Properties predicted by machine learning for real and hypothetical materials:

ML-DFT (r2SCAN) run on Fr6K3Pu3Bi4O21 (space group Cc) finished: electron effective mass = 19.2 m₀
ML-r²SCAN+rVV10 run on NaBaSb (space group P6̄2m) finished: electron effective mass = 0.33 m₀
ML-r²SCAN+rVV10 run on Ba6Bi2SbP (space group P21/c) finished: electron effective mass = 0.237 m₀
ML-DFT (r2SCAN) run on Li₆C₂O₇ (space group P4̄2₁m) finished: electron effective mass = 0.86 m₀